ML estimates for materials that may not exist.

Ni2CoPt (space group P4/mmm) by ML-r²SCAN -> log moment slope with log volume 0.5